Estimates, from a fitted model

For each compound: ML-estimated fundamental gap [electron volts]; ML-estimated highest Γ-point phonon frequency [cm⁻¹]; ML-estimated melting temperature T_m [K]
K2TiBr6 is 1.76, 270, 815
CoBrO is 2.49, 628, 1020
InBiS3 is 1.39, 312, 1108
MnBrCl is 5.05, 271, 880
BaGdAgS3 is 2.54, 272, 1583
Mg0.215Fe0.2286In0.5334O is 1.50, 611, 1608
AgSnCoS4 is 1.08, 362, 1088
CuHg2GaS4 is 1.10, 353, 1223
Sn0.33Ge0.67O2 is 4.12, 874, 1662
BiOsS is 0.59, 393, 1498
CrBi2O6 is 1.71, 900, 1119
LiBTe2 is 2.37, 594, 970
K7Ge6As9 is 1.19, 309, 931
Ga1.7Sb0.3Te0.3 is 0.70, 211, 658
MgTeBr is 2.26, 299, 933
Tb2Ge2Se7 is 1.56, 295, 1256
Hf3Sc2N6 is 1.74, 719, 2674
SrCoAs2Rh2O10 is 2.02, 878, 1445
HgS0.9Se0.1 is 1.17, 318, 965
Na3As2B is 1.90, 964, 854
KNa2AsS4 is 3.14, 436, 876
Pb0.95Cd0.05I2 is 2.47, 113, 669
EuTeI is 1.12, 160, 1198
NaHf0.06Nb1.94PS10 is 1.76, 631, 954